Estimated by a model fitted to DFT

When Pm-3m TbHg(110) on Pnma BaCO3(100) is calculated with ML-r2SCAN+rVV10 (remark: this method failed a lab check: work of separation), the work per unit area to separate the interface into two free surfaces is 1 J/m^2.
When an AgBr(100) (Fm-3m)/LaOF(101) (P4/nmm) junction is calculated with ML-r2SCAN+rVV10, the work per unit area to separate the interface into two free surfaces is 0.5 J/m^2.
When a NbRh3(100) (Pm-3m)/WN(0001) (P-6m2) junction is calculated with ML-r2SCAN+rVV10, the work per unit area to separate the interface into two free surfaces is 6 J/m^2.
We ran ML-r2SCAN+rVV10 on a Zn(0001) (P6_3/mmc)/Ac(100) (Fm-3m) junction and found that its work per unit area to separate the interface into two free surfaces is 1.9 J/m^2.
We ran ML-r2SCAN+rVV10 on an YSe(100) (Fm-3m)/BaZnF4(110) (Cmc2_1) junction (remark: this method failed a lab check: work of separation) and found that its work per unit area to separate the interface into two free surfaces is 0.9 J/m^2.
When TiAl-terminated antiperovskite-type Ti3AlC(111) covered by Cd(0001) is calculated with ML-r2SCAN+rVV10 (remark: this method has passed no lab check, and failed one on pairs that react), the reversible work per unit area to separate the interface into two free surfaces is 2.2 J/m^2.
We ran ML-r2SCAN+rVV10 on a Hf3Te2(001) (I4/mmm)/RuB2(001) (Pmmn) junction and found that its work per unit area to separate the interface into two free surfaces is 1.3 J/m^2.
When a TmAu(111) (Pm-3m)/BeS(110) (F-43m) junction is calculated with ML-r2SCAN+rVV10 (remark: this method failed a lab check: work of separation), the work per unit area to separate the interface into two free surfaces is 1.2 J/m^2.